film of rhombohedral Ba2PCl(10-14) on cubic TiNiSn(110) by ML-r2SCAN+rVV10 with HSE06 band edges -> conduction band offset (film relative to the substrate) 0.28 eV
film of tetragonal PbClF(001) on monoclinic ZrSe3(001) by ML-r2SCAN+rVV10 with HSE06 band edges -> conduction band offset (film relative to the substrate) 1.07 eV
film of HfO2(010) [Pbca] on tetragonal CuInSe2(110) by ML-r2SCAN+rVV10 with HSE06 band edges -> conduction band offset (film relative to the substrate) 2.02 eV
film of cubic BeSe(111)A on hexagonal MoS2(0001) by ML-r2SCAN+rVV10 with HSE06 band edges -> conduction band offset (film relative to the substrate) 2.40 eV
film of monoclinic TiS3(001) on cubic ZnSe(111)A by ML-r2SCAN+rVV10 with HSE06 band edges -> conduction band offset (film relative to the substrate) -1.90 eV
film of cubic KCl(100) on γ-Mg2GeO4(110) by ML-r2SCAN+rVV10 with HSE06 band edges -> conduction band offset (film relative to the substrate) 1.29 eV
film of tetragonal MgF2(100) on InSe(0001) [P-6m2] by ML-r2SCAN+rVV10 with HSE06 band edges -> conduction band offset (film relative to the substrate) 2.79 eV
film of cubic GaAs(110) on α-Ge3N4(10-10) by ML-r2SCAN+rVV10 with HSE06 band edges -> conduction band offset (film relative to the substrate) -1.24 eV